YMg$_2$Cu$_2$ in I4/mmm by ML-r²SCAN -> absorptive part of the interband relative permittivity at 1.25 eV 16.5
MgPdSnAl in F$\bar{4}$3m by ML-r²SCAN -> abs. cross section per particle volume (small sphere in water, 400–700 nm) 12.8 μm²/μm³
barium molybdate in Cmmm by ML-r2SCAN+U -> C$_{66}$ 3.4 GPa
HfNb4S8 in F-43m by ML-r²SCAN -> absorptive part of the interband relative permittivity at 1 eV 5.8
U$_2$Rh$_4$SnP$_3$ in P$\bar{4}$m2 by ML-r²SCAN -> minimum plasma frequency 1.57 eV
Ca$_4$MgSi$_2$N$_6$ in Fddd, S incorporated on the N sublattice by ML-HSE (remark: further charges may be stable) -> transition level ε(0/+1) measured down from the CBM 0.65 eV
FeNi4Ag in F-43m by ML-r²SCAN (remark: probably metallic, and in good metals electrons carry most of the heat) -> amorphous limit of the lattice thermal conductivity 1.23 W m⁻¹ K⁻¹
Ba$_{12}$SrAu$_6$ in Im$\bar{3}$ by ML-r²SCAN -> absorptive part of the interband relative permittivity at 0.75 eV 35.4
CaPt2Al in P63/mmc by ML-r²SCAN -> wavelength of the reflectance dip 479 nm
CaLaPt$_2$P$_2$ in P$\bar{3}$m1 by ML-r²SCAN -> √⟨v_F²⟩ 8.0 ×10⁵ m/s
CsAg(NO3)2 in P21/c by ML-r2SCAN + SOC -> conduction-band spin-splitting coefficient α 0.0000 eV Å
LaZn2In2 in I4/mmm by ML-r²SCAN -> absorptive part of the interband relative permittivity at 2 eV 24.0